{"formula": "monolayer WSe2–Ba2Nb2O7 interface", "xc": "ML-r2SCAN with hybrid band edges", "remark": "a learned potential made the glass; this method failed a lab check", "conduction-edge offset (insulator relative to the semiconductor) [eV]": 2.13}